Learned estimates of DFT results for materials that may not exist (not first-principles results)

When a-La0.74Si0.26O1.63 is calculated with ML-r²SCAN+rVV10 (remark: a learned potential made the glass), the formation energy per atom is -3.6 eV per atom.
We ran ML-r²SCAN on Al0.35Zr0.31Ni0.22Ti0.12 amorphous alloy (remark: a learned potential made the glass) and found that its formation energy per atom is -0.4 eV per atom.
When amorphous Ta70Ba30 oxide is calculated with ML-r²SCAN+rVV10 (remark: a learned potential made the glass), the formation energy per atom is -3.2 eV per atom.
We ran ML-r²SCAN+rVV10 on a-Ta0.62Si0.33Te0.05O2.31 (remark: a learned potential made the glass) and found that its formation energy per atom is -2.9 eV per atom.
When a-Sc0.48Hf0.29Ta0.23O1.88 is calculated with ML-r²SCAN+rVV10 (remark: a learned potential made the glass), the formation energy per atom is -3.6 eV per atom.
We ran ML-r²SCAN+rVV10 on amorphous silicon calcium aluminum oxynitride (Ca/(Si+Ca+Al) = 0.25, Al/(Si+Ca+Al) = 0.18, N/(N+O) = 0.55) (remark: a learned potential made the glass) and found that its formation energy per atom is -2.1 eV per atom.
When a-Ca0.32As0.19Sb0.18Te0.31 is calculated with ML-r²SCAN+rVV10 (remark: a learned potential made the glass), the formation energy per atom is -0.7 eV per atom.
When amorphous Sn62Ge23Si15 oxide is calculated with ML-r²SCAN+rVV10 (remark: a learned potential made the glass), the formation energy per atom is -1.9 eV per atom.
We ran ML-r²SCAN+rVV10 on amorphous silicon zirconium oxynitride (Zr/(Si+Zr) = 0.07, N/(N+O) = 0.77) (remark: a learned potential made the glass) and found that its formation energy per atom is -1.5 eV per atom.
When amorphous In57Sn27Zn9Ga7 oxide is calculated with ML-r²SCAN+rVV10 (remark: a learned potential made the glass), the formation energy per atom is -1.8 eV per atom.
When a-Ga0.13Ge0.13Sb0.4S0.34 is calculated with ML-r²SCAN+rVV10 (remark: a learned potential made the glass), the formation energy per atom is -0.2 eV per atom.
When a-In0.72Ga0.21Zn0.07Ox is calculated with ML-r²SCAN+rVV10 (remark: a learned potential made the glass), the formation energy per atom is -1.8 eV per atom.
We ran ML-r²SCAN+rVV10 on amorphous 81TiO2-19Al2O3 (mol%) (remark: a learned potential made the glass) and found that its formation energy per atom is -3.3 eV per atom.
When a-Hf0.85Ta0.15O2.08 is calculated with ML-r²SCAN+rVV10 (remark: a learned potential made the glass), the formation energy per atom is -3.6 eV per atom.
When amorphous Ge77Zn23 oxide is calculated with ML-r²SCAN+rVV10 (remark: a learned potential made the glass), the formation energy per atom is -1.7 eV per atom.
When amorphous Hf50Ti36Y14 oxide is calculated with ML-r²SCAN+rVV10 (remark: a learned potential made the glass), the formation energy per atom is -3.6 eV per atom.
When a-Ge0.22Sb0.19Te0.59 is calculated with ML-r²SCAN+rVV10 (remark: a learned potential made the glass), the formation energy per atom is 0.0 eV per atom.
When amorphous La50Sn34Ti16 oxide is calculated with ML-r²SCAN+rVV10 (remark: a learned potential made the glass), the formation energy per atom is -3.0 eV per atom.
When a-Ir0.3Ge0.66O0.04 (mass density 2.881 g cm⁻³) is calculated with ML-r²SCAN+rVV10 (remark: a learned potential made the glass), the formation energy per atom is 0.0 eV per atom.
When amorphous Fe71Zr16Al13 oxide is calculated with ML-r²SCAN+rVV10 (remark: a learned potential made the glass), the formation energy per atom is -2.6 eV per atom.
We ran ML-r²SCAN on amorphous N64P10B14Zr12 (remark: a learned potential made the glass) and found that its formation energy per atom is -1.1 eV per atom.
When a-As0.19Te0.65Se0.16 is calculated with ML-r²SCAN+rVV10 (remark: a learned potential made the glass), the formation energy per atom is 0.1 eV per atom.
We ran ML-r²SCAN+rVV10 on amorphous Ti92Co8 oxide (remark: a learned potential made the glass) and found that its formation energy per atom is -3.2 eV per atom.
We ran ML-r²SCAN+rVV10 on amorphous Al96Bi4 oxide (remark: a learned potential made the glass) and found that its formation energy per atom is -3.2 eV per atom.